Properties predicted by machine learning for known or invented materials (not simulated directly)

When the In$_{0.3125}$Ga$_{0.6875}$As/AlP interface on In$_{0.3125}$Ga$_{0.6875}$P(001) is calculated with ML-HSE06 with spin–orbit coupling (remark: this method failed a lab check), the barrier height for holes going from In$_{0.3125}$Ga$_{0.6875}$As to AlP is 1.20 eV.
We ran ML-HSE06 with spin–orbit coupling on the AlAs/Ge$_{0.96875}$Sn$_{0.03125}$ interface on GaSb(001) (remark: this method failed a lab check) and found that its barrier height for holes going from AlAs to Ge$_{0.96875}$Sn$_{0.03125}$ is -1.03 eV.
We ran ML-HSE06 with spin–orbit coupling on the In$_{0.75}$Al$_{0.0625}$Ga$_{0.1875}$As/InP interface on InP(001) (remark: this method failed a lab check) and found that its barrier height for holes going from In$_{0.75}$Al$_{0.0625}$Ga$_{0.1875}$As to InP is 0.48 eV.
When the AlAs$_{0.0625}$Sb$_{0.9375}$/Al$_{0.5625}$Ga$_{0.4375}$As interface on GaAs(001) is calculated with ML-HSE06 with spin–orbit coupling (remark: this method failed a lab check), the barrier height for holes going from AlAs$_{0.0625}$Sb$_{0.9375}$ to Al$_{0.5625}$Ga$_{0.4375}$As is 1.00 eV.
When Zn0.1875Mg0.8125S0.0625Se0.9375/AlP0.25Sb0.75 on InP(110) is calculated with ML-HSE06 with spin–orbit coupling (remark: this method failed a lab check), the barrier height for holes going from Zn$_{0.1875}$Mg$_{0.8125}$S$_{0.0625}$Se$_{0.9375}$ to AlP$_{0.25}$Sb$_{0.75}$ is -2.09 eV.
When AlN/In0.3125Ga0.6875N on GaN(0001) is calculated with ML-HSE06 with spin–orbit coupling (remark: this method failed a lab check), the barrier height for holes going from AlN to In$_{0.3125}$Ga$_{0.6875}$N is -0.89 eV.
We ran ML-HSE06 with spin–orbit coupling on GaN/In0.0625Ga0.9375N on AlN(0001) (remark: this method failed a lab check) and found that its barrier height for holes going from GaN to In$_{0.0625}$Ga$_{0.9375}$N is -0.13 eV.
When the Si$_{0.3125}$Ge$_{0.6875}$/Zn$_{0.8125}$Cd$_{0.1875}$S$_{0.0625}$Se$_{0.9375}$ interface on In$_{0.25}$Ga$_{0.75}$As(001) is calculated with ML-HSE06 with spin–orbit coupling (remark: this method failed a lab check), the barrier height for holes going from Si$_{0.3125}$Ge$_{0.6875}$ to Zn$_{0.8125}$Cd$_{0.1875}$S$_{0.0625}$Se$_{0.9375}$ is 1.29 eV.
We ran ML-HSE06 with spin–orbit coupling on the InAs$_{0.5}$Sb$_{0.5}$/In$_{0.4375}$Ga$_{0.5625}$Sb interface on InAs$_{0.5}$Sb$_{0.5}$(001) (remark: this method failed a lab check) and found that its barrier height for holes going from InAs$_{0.5}$Sb$_{0.5}$ to In$_{0.4375}$Ga$_{0.5625}$Sb is -0.24 eV.
When Zn0.3125Cd0.25Mg0.4375S/Ge on AlAs(001) is calculated with ML-HSE06 with spin–orbit coupling (remark: this method failed a lab check), the barrier height for holes going from Zn$_{0.3125}$Cd$_{0.25}$Mg$_{0.4375}$S to Ge is -2.32 eV.
We ran ML-HSE06 with spin–orbit coupling on the In$_{0.1875}$Ga$_{0.8125}$Sb/GaAs$_{0.5}$Sb$_{0.5}$ interface on InP$_{0.5625}$Sb$_{0.4375}$(110) (remark: this method failed a lab check) and found that its barrier height for holes going from In$_{0.1875}$Ga$_{0.8125}$Sb to GaAs$_{0.5}$Sb$_{0.5}$ is 0.14 eV.
When the Si$_{0.78125}$Ge$_{0.15625}$Sn$_{0.0625}$/Si$_{0.6875}$Ge$_{0.1875}$Sn$_{0.125}$ interface on Si$_{0.25}$Ge$_{0.75}$(001) is calculated with ML-HSE06 with spin–orbit coupling (remark: this method failed a lab check), the barrier height for holes going from Si$_{0.78125}$Ge$_{0.15625}$Sn$_{0.0625}$ to Si$_{0.6875}$Ge$_{0.1875}$Sn$_{0.125}$ is -0.12 eV.
We ran ML-HSE06 with spin–orbit coupling on In0.5Ga0.5As/In0.125Ga0.875Sb on InP(001) (remark: this method failed a lab check) and found that its barrier height for holes going from In$_{0.5}$Ga$_{0.5}$As to In$_{0.125}$Ga$_{0.875}$Sb is -0.88 eV.
We ran ML-HSE06 with spin–orbit coupling on the In$_{0.125}$Ga$_{0.875}$As/ZnSe interface on GaAs(001) (remark: this method failed a lab check) and found that its barrier height for holes going from In$_{0.125}$Ga$_{0.875}$As to ZnSe is 0.96 eV.
When the Zn$_{0.125}$Cd$_{0.875}$Se$_{0.625}$Te$_{0.375}$/Zn$_{0.125}$Cd$_{0.875}$Se$_{0.25}$Te$_{0.75}$ interface on Zn$_{0.5}$Cd$_{0.5}$Te(001) is calculated with ML-HSE06 with spin–orbit coupling (remark: this method failed a lab check), the barrier height for holes going from Zn$_{0.125}$Cd$_{0.875}$Se$_{0.625}$Te$_{0.375}$ to Zn$_{0.125}$Cd$_{0.875}$Se$_{0.25}$Te$_{0.75}$ is -0.21 eV.
When the In$_{0.875}$Al$_{0.125}$As$_{0.25}$P$_{0.75}$/GaAs$_{0.0625}$Sb$_{0.9375}$ interface on In$_{0.75}$Al$_{0.25}$As(001) is calculated with ML-HSE06 with spin–orbit coupling (remark: this method failed a lab check), the barrier height for holes going from In$_{0.875}$Al$_{0.125}$As$_{0.25}$P$_{0.75}$ to GaAs$_{0.0625}$Sb$_{0.9375}$ is -0.96 eV.
We ran ML-HSE06 with spin–orbit coupling on the In$_{0.6875}$Ga$_{0.3125}$As$_{0.75}$P$_{0.25}$/InP$_{0.875}$Sb$_{0.125}$ interface on In$_{0.375}$Al$_{0.625}$As(001) (remark: this method failed a lab check) and found that its barrier height for holes going from In$_{0.6875}$Ga$_{0.3125}$As$_{0.75}$P$_{0.25}$ to InP$_{0.875}$Sb$_{0.125}$ is 0.00 eV.
When the GaP/In$_{0.625}$Al$_{0.375}$As interface on GaAs(001) is calculated with ML-HSE06 with spin–orbit coupling (remark: this method failed a lab check), the barrier height for holes going from GaP to In$_{0.625}$Al$_{0.375}$As is -0.31 eV.
When the In$_{0.375}$Ga$_{0.625}$As$_{0.4375}$Sb$_{0.5625}$/In$_{0.4375}$Ga$_{0.5625}$Sb interface on InAs(001) is calculated with ML-HSE06 with spin–orbit coupling (remark: this method failed a lab check), the barrier height for holes going from In$_{0.375}$Ga$_{0.625}$As$_{0.4375}$Sb$_{0.5625}$ to In$_{0.4375}$Ga$_{0.5625}$Sb is -0.35 eV.
We ran ML-HSE06 with spin–orbit coupling on the Al$_{0.9375}$Ga$_{0.0625}$Sb/In$_{0.25}$Al$_{0.75}$As$_{0.75}$Sb$_{0.25}$ interface on InP(001) (remark: this method failed a lab check) and found that its barrier height for holes going from Al$_{0.9375}$Ga$_{0.0625}$Sb to In$_{0.25}$Al$_{0.75}$As$_{0.75}$Sb$_{0.25}$ is 0.58 eV.
When Al0.75Ga0.25As/In0.5Al0.25Ga0.25P on In0.3125Ga0.6875P(001) is calculated with ML-HSE06 with spin–orbit coupling (remark: this method failed a lab check), the barrier height for holes going from Al$_{0.75}$Ga$_{0.25}$As to In$_{0.5}$Al$_{0.25}$Ga$_{0.25}$P is 0.24 eV.
When In0.8125Ga0.1875As/Si0.375Ge0.625 on In0.125Ga0.875As(110) is calculated with ML-HSE06 with spin–orbit coupling (remark: this method failed a lab check), the barrier height for holes going from In$_{0.8125}$Ga$_{0.1875}$As to Si$_{0.375}$Ge$_{0.625}$ is -0.04 eV.
When the AlAs$_{0.75}$P$_{0.25}$/In$_{0.625}$Al$_{0.375}$P interface on InP(001) is calculated with ML-HSE06 with spin–orbit coupling (remark: this method failed a lab check), the barrier height for holes going from AlAs$_{0.75}$P$_{0.25}$ to In$_{0.625}$Al$_{0.375}$P is 0.11 eV.
When the GaAs$_{0.25}$Sb$_{0.75}$/In$_{0.0625}$Al$_{0.9375}$As interface on AlAs$_{0.9375}$Sb$_{0.0625}$(001) is calculated with ML-HSE06 with spin–orbit coupling (remark: this method failed a lab check), the barrier height for holes going from GaAs$_{0.25}$Sb$_{0.75}$ to In$_{0.0625}$Al$_{0.9375}$As is 1.41 eV.
When the Si/Si$_{0.75}$Ge$_{0.25}$ interface on AlAs$_{0.875}$Sb$_{0.125}$(001) is calculated with ML-HSE06 with spin–orbit coupling (remark: this method failed a lab check), the barrier height for holes going from Si to Si$_{0.75}$Ge$_{0.25}$ is -0.12 eV.
We ran ML-HSE06 with spin–orbit coupling on the Al$_{0.3125}$Ga$_{0.6875}$N$_{0.75}$P$_{0.25}$/Al$_{0.8125}$Ga$_{0.1875}$As interface on InP(001) (remark: this method failed a lab check) and found that its barrier height for holes going from Al$_{0.3125}$Ga$_{0.6875}$N$_{0.75}$P$_{0.25}$ to Al$_{0.8125}$Ga$_{0.1875}$As is -0.34 eV.
We ran ML-HSE06 with spin–orbit coupling on In0.3125Ga0.6875As0.125Sb0.875/Al0.1875Ga0.8125Sb on GaSb(001) (remark: this method failed a lab check) and found that its barrier height for holes going from In$_{0.3125}$Ga$_{0.6875}$As$_{0.125}$Sb$_{0.875}$ to Al$_{0.1875}$Ga$_{0.8125}$Sb is 0.10 eV.
We ran ML-HSE06 with spin–orbit coupling on the Al$_{0.3125}$Ga$_{0.6875}$As/In$_{0.8125}$Ga$_{0.1875}$P interface on GaAs(110) (remark: this method failed a lab check) and found that its barrier height for holes going from Al$_{0.3125}$Ga$_{0.6875}$As to In$_{0.8125}$Ga$_{0.1875}$P is 0.14 eV.
When the InAs/In$_{0.125}$Ga$_{0.875}$As$_{0.0625}$Sb$_{0.9375}$ interface on InP(110) is calculated with ML-HSE06 with spin–orbit coupling (remark: this method failed a lab check), the barrier height for holes going from InAs to In$_{0.125}$Ga$_{0.875}$As$_{0.0625}$Sb$_{0.9375}$ is -0.70 eV.
When the Hg$_{0.625}$Mg$_{0.375}$Te/MgSe$_{0.125}$Te$_{0.875}$ interface on In$_{0.5625}$Ga$_{0.4375}$Sb(110) is calculated with ML-HSE06 with spin–orbit coupling (remark: this method failed a lab check), the barrier height for holes going from Hg$_{0.625}$Mg$_{0.375}$Te to MgSe$_{0.125}$Te$_{0.875}$ is 0.92 eV.
We ran ML-HSE06 with spin–orbit coupling on the Al$_{0.1875}$Ga$_{0.8125}$N/Mg$_{0.0625}$Cd$_{0.125}$Zn$_{0.8125}$O interface on ZnO(0001) (remark: this method failed a lab check) and found that its barrier height for holes going from Al$_{0.1875}$Ga$_{0.8125}$N to Mg$_{0.0625}$Cd$_{0.125}$Zn$_{0.8125}$O is -0.13 eV.
When the In$_{0.5}$Ga$_{0.5}$As$_{0.9375}$Sb$_{0.0625}$/Al$_{0.9375}$Ga$_{0.0625}$As$_{0.0625}$Sb$_{0.9375}$ interface on InP(001) is calculated with ML-HSE06 with spin–orbit coupling (remark: this method failed a lab check), the barrier height for holes going from In$_{0.5}$Ga$_{0.5}$As$_{0.9375}$Sb$_{0.0625}$ to Al$_{0.9375}$Ga$_{0.0625}$As$_{0.0625}$Sb$_{0.9375}$ is -0.34 eV.